At the ML-r2SCAN with HSE06's shift level, amorphous Si41Ti34Al16Hf9 oxide (remark: a learned potential made the glass; this method failed a lab check) shows a predicted Tauc gap of 4.48 eV.
At the ML-PBEsol level, the (041) facet of Ho3 P1 [Cmcm, #63] shows a work function of 3.24 eV.
According to ML-r²SCAN, Fe2 Ni21 Pd4 [P6̄, #174] has an energy of formation of 0.00 eV/atom.
At the ML-r2SCAN+rVV10 level, ordered Cs₀.₇₅K₀.₂₅Y₂Te₂As [Pna2₁, #33] (T/K = 300) shows an isotopically pure lattice thermal conductivity of 1.07 W/(m K).